ML estimates (not first-principles results)

an ML model of the study of adsorption in HSE06+D4 (starting from r2SCAN's structures) run on Al4Ga4GeSiV4(010) surface (Cm, No. 8) finished: adsorption energy of H by HSE06+D4 = -0.63 eV
an ML model of the study of adsorption in HSE06 (starting from r2SCAN's structures) run on CCr6Sb2Si3V2(110) surface (Cm, No. 8) finished: adsorption energy of O by HSE06 = -1.02 eV